Formula & Theory & Φ_Bn [eV] \\
\hline
Pd (111) on Sc2O3 (110) (bixbyite structure) & ML-r2SCAN+rVV10 with HSE06 band edges & 2.98 \\
Ti (0001) on LiF (001) (rock salt structure) & ML-r2SCAN+rVV10 with HSE06 band edges & 4.61 \\
Al (001) on Si2N2O (110) (sinoite structure) & ML-r2SCAN+rVV10 with HSE06 band edges & 3.77 \\
Ni(001) on BaO-ended BaSnO3(001) (cubic perovskite structure) & ML-r2SCAN+rVV10 with HSE06 band edges & -0.28 \\
Pb (001) on Sr2TiO4 (001) (K2NiF4 structure) & ML-r2SCAN+rVV10 with HSE06 band edges & 0.99 \\
NiAl (110) on Li3PO4 (010) (lithiophosphate structure) & ML-r2SCAN+rVV10 with HSE06 band edges & 4.18 \\
Ag (001) on Li-terminated LiAlO2 (101) (γ-LiAlO2 structure) & ML-r2SCAN+rVV10 with HSE06 band edges & 2.90 \\
Ca (111) on Al2O3 (01−12) (corundum structure) & ML-r2SCAN+rVV10 with HSE06 band edges & 2.89 \\
Mg (0001) on LaOCl (001) (matlockite structure) & ML-r2SCAN+rVV10 with HSE06 band edges & 1.26 \\
Sn(100) on AlPO4(10−12) (berlinite structure) & ML-r2SCAN+rVV10 with HSE06 band edges & 2.65 \\
Pd(001) on Ta2O5(111) (B-type pentoxide structure) & ML-r2SCAN+rVV10 with HSE06 band edges & 1.59 \\
Cu (111) on YF3 (001) (β-YF3 structure) & ML-r2SCAN+rVV10 with HSE06 band edges & 4.50 \\
NiAl (110) on Y2Si2O7 (110) (thortveitite structure) & ML-r2SCAN+rVV10 with HSE06 band edges & 2.29 \\
Zn (0001) on SnO2 (110) (rutile structure) & ML-r2SCAN+rVV10 with HSE06 band edges & -0.43 \\
Ca(111) on SiO2(0001) (quartz structure) & ML-r2SCAN+rVV10 with HSE06 band edges & 1.01 \\
CuZn (110) on SrO (001) (rock salt structure) & ML-r2SCAN+rVV10 with HSE06 band edges & 2.53 \\
Bi (0001) on Sc2Si2O7 (111) (thortveitite structure) & ML-r2SCAN+rVV10 with HSE06 band edges & 2.41 \\
Pd (001) on MgTiO3 (0001) (ilmenite structure) & ML-r2SCAN+rVV10 with HSE06 band edges & 2.52 \\
Hf (0001) on LiNbO3 (11−20) (lithium niobate structure) & ML-r2SCAN+rVV10 with HSE06 band edges & 0.67 \\
Na(110) on ZrO2(111) (baddeleyite structure) & ML-r2SCAN+rVV10 with HSE06 band edges & 0.44 \\
Pd(001) on Al-ended LiAlO2(101) (γ-LiAlO2 structure) & ML-r2SCAN+rVV10 with HSE06 band edges & 3.73 \\
Ni (001) on KBr (110) (rock salt structure) & ML-r2SCAN+rVV10 with HSE06 band edges & 1.86 \\
K (110) on GeO2 (0001) (quartz structure) & ML-r2SCAN+rVV10 with HSE06 band edges & 0.05 \\
In (101) on KBr (110) (rock salt structure) & ML-r2SCAN+rVV10 with HSE06 band edges & 2.18 \\
Nb (110) on Y2Si2O7 (111) (thortveitite structure) & ML-r2SCAN+rVV10 with HSE06 band edges & 1.86 \\
Ca (111) on SnO2 (101) (rutile structure) & ML-r2SCAN+rVV10 with HSE06 band edges & -0.48 \\
Ag (001) on Ti-terminated CaTiO3 (010) (orthorhombic perovskite structure) & ML-r2SCAN+rVV10 with HSE06 band edges & 0.34 \\
Pb (111) on LaGaO3 (010) (orthorhombic perovskite structure) & ML-r2SCAN+rVV10 with HSE06 band edges & 2.51 \\
Y(0001) on Nb2O5(111) (B-type pentoxide structure) & ML-r2SCAN+rVV10 with HSE06 band edges & 0.31 \\
Cr (110) on LiTaO3 (10−10) (lithium niobate structure) & ML-r2SCAN+rVV10 with HSE06 band edges & 0.82 \\
V (110) on Li2O (111) (antifluorite structure) & ML-r2SCAN+rVV10 with HSE06 band edges & 3.84 \\
Co (0001) on ThO2 (111) (fluorite structure) & ML-r2SCAN+rVV10 with HSE06 band edges & 2.36 \\